Values estimated by a neural network for real and hypothetical materials:

Calculations on the hexagonal MoP(0001)/tetragonal RuIn$_{3}$(100) contact with ML-r²SCAN+rVV10 with HSE06 band edges (remark: this method failed a lab check) yield an n-type SBH of 0.19 eV.